# Approximate values from a learned model for real and hypothetical materials (not first-principles results)

ML-r2SCAN and r2SCAN+rVV10 run on LaY2H3Cl6 (C2/m) finished: refractive index n = 1.87
ML-DFT-HSE06 run on ScB3N4 (Cm) finished: refractive index n = 2.18
ML-DFT-HSE06 run on RaGa2O4 (P212121) finished: refractive index n = 1.78
ML-DFT-HSE06 run on CaLu4Ti5O19 (I4/m) finished: refractive index n = 2.14